Estimates for ideal, clean interfaces

crystal, functional, remark, result
Fe(110) on TaSi2(0001) (C40 structure), ML-estimated r2SCAN+rVV10, "this method has passed no lab check, and failed one on pairs that react", reversible work per unit area to separate the interface into two free surfaces 4.79 J/m2
P-6m2 MoP(10-11) on R-3c AlF3(0001), ML-estimated r2SCAN+rVV10, this method failed a lab check: work of separation, work per unit area to separate the interface into two free surfaces 0.59 J/m2